Surrogate-model predictions

Within surrogate HSE06, scandium substituting for cerium complexed with interstitial potassium (Sc_Ce–K_i) in fluorite CeO2 (remark: shallow levels aren't counted) is found to have an ε(+/0) − E_v of 0.77 eV.

Be on Al's site next to P on Al's site in α-Al2O3 in R-3c was studied in ML-predicted HSE06 (remark: shallow levels aren't counted), where its ε(3+/2+) − E_v equals 0.17 eV.

Magnesium substituting for boron complexed with niobium substituting for boron (MgB–NbB) in hexagonal BN was studied in ML-HSE06 (remark: shallow levels aren't counted), where its ε(2+/+) − E_v equals 0.57 eV.

Arsenic substituting for sulfur complexed with nitrogen substituting for sulfur (AsS–NS) in 2H-S2W was studied in ML-predicted HSE06 (remark: shallow levels aren't counted), where its ε(0/−) − E_v equals 0.47 eV.

Arsenic substituting for silicon complexed with a zirconium vacancy (AsSi–VZr) in zircon-type O4SiZr was studied in surrogate HSE06 (remark: shallow levels aren't counted), where its ε(2+/+) − E_v equals 0.78 eV.

Tellurium substituting for oxygen complexed with yttrium substituting for silicon (TeO–YSi) in hafnon (HfO4Si) was studied in ML-HSE06 (remark: shallow levels aren't counted), where its ε(3+/+) − E_v equals 1.56 eV.

Within surrogate HSE06, carbon substituting for oxygen complexed with iron substituting for silicon (CO–FeSi) in quartz (O2Si) in P3_221 (remark: shallow levels aren't counted) is found to have an ε(3+/2+) − E_v of 0.33 eV.

Within surrogate HSE06, B on As's site next to Li on B's site in cubic BAs in F-43m (remark: shallow levels aren't counted) is found to have an ε(+/0) − E_v of 0.19 eV.